yeah BrCdF has an ML-estimated elastic constant C12 of 28.0 GPa
yeah sodium titanium bromide (Na2TiBr6) has an ML-estimated elastic constant C12 of 16.6 GPa
yeah Ge0.6Sn0.4 has an ML-estimated elastic constant C12 of 34.3 GPa